Estimated by a model fitted to DFT

Fm-3m LaBi(100) on Fm-3m Yb(100) by estimated r²SCAN+rVV10 → work of separation 1.37 J/m²
P6/mmm YSi2(10-10) on Pmn21 Cu2CdSiS4(010) by estimated r²SCAN+rVV10 (remark: this method failed a lab check: work of separation) → work of separation 0.71 J/m²
rutile IrO₂ (101)/tetragonal TiH₂ (101) junction by estimated r²SCAN+rVV10 → work of separation 4.27 J/m²
NaCl-type ThGe (100)/Td-WTe₂ (001) junction by estimated r²SCAN+rVV10 → work of separation 0.75 J/m²
NiAl(110) on Ti-ended Ti2AlN(0001) (211 MAX structure) by estimated r²SCAN+rVV10 (remark: this method has passed no lab check, and failed one on pairs that react) → work of separation 4.55 J/m²
Pb(001) on VC(001) (rock salt structure) by estimated r²SCAN+rVV10 (remark: this method has passed no lab check, and failed one on pairs that react) → work of separation 0.87 J/m²
P4/nmm LaOCl(001) on Fm-3m LiF(100) by estimated r²SCAN+rVV10 → work of separation 0.21 J/m²
CsCl-type TbZn (100)/hexagonal Co (101̄1) junction by estimated r²SCAN+rVV10 → work of separation 3.73 J/m²